Estimated by a model fitted to DFT

| Compound | Method | Remark | Result |
|---|---|---|---|
| hexagonal Pd2Si (10-10) deposited on rutile RuO2 (100) | estimated r2SCAN+rVV10 | - | work of separation (WoS) 2.26 J m⁻² |
| hexagonal Ti (10-10) deposited on cubic BaTe (100) | estimated r2SCAN+rVV10 | this method failed a lab check: work of separation | work of separation (WoS) 1.19 J m⁻² |
| I41md TaP(001) on R3m GeTe(11-20) | estimated r2SCAN+rVV10 | this method failed a lab check: work of separation | work of separation (WoS) 2.68 J m⁻² |
| orthorhombic ZnSiN2 (100) deposited on antifluorite K2S (111) | estimated r2SCAN+rVV10 | - | work of separation (WoS) 0.52 J m⁻² |
| B2 HoMg (100) deposited on α-Pt2Si (100) | estimated r2SCAN+rVV10 | - | work of separation (WoS) 3.77 J m⁻² |
| rock-salt PaN (100) deposited on cubic Mo3Ga (111) | estimated r2SCAN+rVV10 | - | work of separation (WoS) 3.56 J m⁻² |
| cubic GaAs (111)B deposited on trigonal La2O2S (0001) | estimated r2SCAN+rVV10 | - | work of separation (WoS) 0.98 J m⁻² |
| hexagonal Zr (10-10) deposited on tetragonal Cu2ZnGeS4 (103) | estimated r2SCAN+rVV10 | this method failed a lab check: work of separation | work of separation (WoS) 3.36 J m⁻² |
| hexagonal TaB2 (0001) deposited on tetragonal ZnCN2 (110) | estimated r2SCAN+rVV10 | this method failed a lab check: work of separation | work of separation (WoS) 1.82 J m⁻² |
| tetragonal Ta2Si (211) deposited on hexagonal Co (0001) | estimated r2SCAN+rVV10 | - | work of separation (WoS) 4.48 J m⁻² |
| cubic Ca3SnO (110) deposited on orthorhombic Ca3GeO (121) | estimated r2SCAN+rVV10 | - | work of separation (WoS) 2.1 J m⁻² |
| hcp Os (10-11) deposited on tetragonal TiAl (001) | estimated r2SCAN+rVV10 | - | work of separation (WoS) 6.62 J m⁻² |
| Pm-3m YAg(110) on Cmcm ZrSi2(001) | estimated r2SCAN+rVV10 | - | work of separation (WoS) 2.65 J m⁻² |
| CdSb-type ZnAs (010) deposited on sulvanite-type Cu3VSe4 (110) | estimated r2SCAN+rVV10 | - | work of separation (WoS) 0.86 J m⁻² |
| sulvanite-type Cu3TaTe4 (110) deposited on orthorhombic SrSnO3 (010) | estimated r2SCAN+rVV10 | - | work of separation (WoS) 0.6 J m⁻² |
| trigonal Sc2C (0001) deposited on body-centered tetragonal In (110) | estimated r2SCAN+rVV10 | - | work of separation (WoS) 2.33 J m⁻² |
| BN (110) (zinc blende type)/Mo (110) interface | estimated r2SCAN+rVV10 | this method failed its lab check | interfacial cleavage energy 2.7 J m⁻² |
| fcc Pt (100) deposited on D03 Fe3Al (100) | estimated r2SCAN+rVV10 | - | work of separation (WoS) 6.19 J m⁻² |
| cubic Ir (100) deposited on tetragonal ZrO2 (100) | estimated r2SCAN+rVV10 | this method failed a lab check: work of separation | work of separation (WoS) 1.84 J m⁻² |
| cubic In2O3 (110) deposited on rock-salt KI (110) | estimated r2SCAN+rVV10 | - | work of separation (WoS) 0.6 J m⁻² |
| Pm-3m ZrIr3(100) on I4/mmm TiAl3(112) | estimated r2SCAN+rVV10 | - | work of separation (WoS) 5.19 J m⁻² |
| body-centered tetragonal In (101) deposited on monoclinic Y2Si2O7 (110) | estimated r2SCAN+rVV10 | this method failed a lab check: work of separation | work of separation (WoS) 0.52 J m⁻² |
| lithium niobate-type LiTaO3 (11−20)/Ca (111) interface | estimated r2SCAN+rVV10 | this method failed a lab check: a work of adhesion's change between two substrates | interfacial cleavage energy 1.84 J m⁻² |
| P63/mmc PdTe(0001) on Fm-3m Na2S(111) | estimated r2SCAN+rVV10 | this method failed a lab check: work of separation | work of separation (WoS) 0.67 J m⁻² |
| kesterite Cu2ZnSnS4 (100) deposited on tetragonal CaMoO4 (001) | estimated r2SCAN+rVV10 | - | work of separation (WoS) 0.44 J m⁻² |
| delafossite PtCoO2 (11-20) deposited on orthorhombic Pt2Ge3 (100) | estimated r2SCAN+rVV10 | - | work of separation (WoS) 2.57 J m⁻² |
| P6322 Ni3N(11-21) on F-43m CdS(110) | estimated r2SCAN+rVV10 | this method failed a lab check: work of separation | work of separation (WoS) 1.6 J m⁻² |
| cubic Rb2Se (110) deposited on ilmenite-type CaSnO3 (10-14) | estimated r2SCAN+rVV10 | - | work of separation (WoS) 0.89 J m⁻² |
| rhombohedral KTbS2 (0001) deposited on InSe (0001) [P63/mmc] | estimated r2SCAN+rVV10 | - | work of separation (WoS) 0.23 J m⁻² |
| trigonal SnSe2 (0001) deposited on trigonal La2O3 (0001) | estimated r2SCAN+rVV10 | - | work of separation (WoS) 0.51 J m⁻² |
| orthorhombic Cu3Ge (001) deposited on hexagonal Sm (0001) | estimated r2SCAN+rVV10 | - | work of separation (WoS) 2.68 J m⁻² |
| Fd-3m ScNi2(111) on C2/m TiO(001) | estimated r2SCAN+rVV10 | - | work of separation (WoS) 2.86 J m⁻² |